{"formula": "In2SbS", "sg": "P4/mmm", "xc": "ML-HSE06", "estimated energy gap [eV]": 0.00}
{"formula": "Li4RaN2", "sg": "I41/amd", "xc": "ML-HSE06", "estimated energy gap [eV]": 1.21}
{"formula": "Rb3LuO3", "sg": "Imma", "xc": "ML-HSE06", "estimated energy gap [eV]": 3.04}
{"formula": "Fr2NaGdH2F4", "sg": "P-3m1", "xc": "ML-HSE06", "estimated energy gap [eV]": 5.20}
{"formula": "BaSn4Bi2", "sg": "C2/m", "xc": "ML-HSE06", "estimated energy gap [eV]": 0.00}
{"formula": "Ba4FeSbW2O12", "sg": "R3", "xc": "ML-HSE06", "estimated energy gap [eV]": 1.02}
{"formula": "C20H22N2O10", "sg": "P-1", "xc": "ML-HSE06", "estimated energy gap [eV]": 3.41}
{"formula": "Sr2USnMo2O10", "sg": "P-1", "xc": "ML-HSE06", "estimated energy gap [eV]": 1.59}
{"formula": "K3Bi2(PO4)3", "sg": "C2/c", "xc": "ML-HSEsol", "estimated energy gap [eV]": 5.41}
{"formula": "Tl3Cd2PdF9", "sg": "P-3m1", "xc": "ML-HSE06", "estimated energy gap [eV]": 3.59}
{"formula": "KGaLi2Mg2Si2S8", "sg": "P-4", "xc": "ML-HSE06", "estimated energy gap [eV]": 3.67}
{"formula": "Cu2Si3C4", "sg": "P-42m", "xc": "ML-HSE06", "estimated energy gap [eV]": 0.29}
{"formula": "BeAl2Ge2O8", "sg": "I4_1/acd", "xc": "ML-HSE06", "estimated energy gap [eV]": 5.88}
{"formula": "Ba2TiNbS6", "sg": "R-3m", "xc": "ML-DD-r2SCANH with spin-orbit coupling", "estimated energy gap [eV]": 0.46}
{"formula": "La2RhH2F8", "sg": "C2/m", "xc": "ML-HSE06", "estimated energy gap [eV]": 2.76}
{"formula": "CaSmAl3O7", "sg": "Cmm2", "xc": "ML-HSE06", "remark": "4f levels left out", "estimated energy gap [eV]": 6.03}
{"formula": "UTe2I2", "sg": "P-1", "xc": "ML-HSE06", "estimated energy gap [eV]": 1.46}
{"formula": "BaBeIn4H4NF9", "sg": "I-4m2", "xc": "ML-HSE06", "estimated energy gap [eV]": 3.17}
{"formula": "Na4Mn3Pb2S5", "sg": "Pmm2", "xc": "ML-HSE06", "estimated energy gap [eV]": 1.25}
{"formula": "YNbO4", "sg": "C2/c", "xc": "ML-DD-RSH-CAM with spin-orbit coupling", "estimated energy gap [eV]": 6.36}
{"formula": "ordered BeSe0.5S0.5", "sg": "P6_3mc", "xc": "an ML model of an optimally tuned hybrid with spin-orbit coupling", "estimated energy gap [eV]": 4.46}
{"formula": "CsNiBr3", "sg": "P63/mmc", "xc": "ML-HSE06", "estimated energy gap [eV]": 3.71}
{"formula": "Na2NiW2O8", "sg": "P-1", "xc": "ML-HSE06", "estimated energy gap [eV]": 4.45}
{"formula": "Cs2K4Mg2BeH2O7", "sg": "P-1", "xc": "ML-HSE06", "estimated energy gap [eV]": 4.47}